Ge3NiCu2 (Cmmm, No. 65) was studied in ML-r2SCAN, where its shear modulus equals 37.6 GPa.

Mg3(BO3)(OH)3 (P-6m2) was studied in ML-r2SCAN+rVV10, where its mean electron mass equals 0.52 electron masses.

C vacancy diffusion in CSb3 (P-3m1, No. 164) (path: the easiest) was studied in ML-r2SCAN on a learned potential's paths, where its migration barrier equals 2.05 eV.

Within ML-r2SCAN, Cd/Pt site exchange in CdPtSe3 (R-3, No. 148) (charge: 0) is found to have an energy to exchange two nearby atoms of 1.37 eV.